{"formula": "Sr2Ag2BiSb", "sg": "No. 187", "xc": "ML-r²SCAN+rVV10", "stiffness coefficient c33 [GPa]": 49}
{"formula": "La2Cd2Se", "sg": "No. 166", "xc": "ML-r²SCAN+rVV10", "stiffness coefficient c33 [GPa]": 77}
{"formula": "Bi6C3SeS2", "sg": "No. 12", "xc": "ML-DFT (r2SCAN)", "stiffness coefficient c33 [GPa]": 79}
{"formula": "C16H13BN2", "sg": "No. 4", "xc": "ML-r²SCAN+rVV10", "stiffness coefficient c33 [GPa]": 26}
{"formula": "LaMgZn2Ga2", "sg": "No. 164", "xc": "ML-DFT (r2SCAN)", "stiffness coefficient c33 [GPa]": 108}
{"formula": "TlInP2Se6", "sg": "No. 4", "xc": "ML-r²SCAN+rVV10", "stiffness coefficient c33 [GPa]": 34}
{"formula": "YZr2N3", "sg": "Pnma", "xc": "ML-DFT (r2SCAN)", "stiffness coefficient c33 [GPa]": 437}
{"formula": "KZnF5", "sg": "No. 2", "xc": "ML-DFT (r2SCAN)", "stiffness coefficient c33 [GPa]": 51}